Calculated results with some random noise added

Compound & Symmetry & System & Functional & Remark & Result \\
\hline
wurtzite GaN & P63mc & Al on Ga's site next to As on N's site & approximate HSE06 & - & neutral complex dissociation energy -0.49 eV \\
HfZrO4 & Pc & substitutional La on the Zr site and substitutional Al on the Hf site on neighbouring sites, an ordered alloy & approximate HSE06 & the host may rearrange around Al_Hf–La_Zr(+1); a lower state of Al_Hf–La_Zr(+1) may be missing; Al_Hf–La_Zr can rearrange into a lower defect; the host may rearrange around Al_Hf(+1); the host may rearrange around La_Zr(+2) & equilibrium binding energy at the host's own trapped hole's level 1.53 eV \\
4H-SiC & P63mc & single Si vacancy as a nearest neighbour of Cl occupying one C site & approximate HSE06 & v_Si can rearrange into a lower defect & defect-pair binding energy for Cl_C(+3) + v_Si(-1) → Cl_C–v_Si(+2) 5.01 eV \\
germanium & - & Ga_Ge-Ga_Ge pair & approximate HSE06 & Ga_Ge–Ga_Ge(0) may not be converged & pair binding energy at total charge 0 0.02 eV \\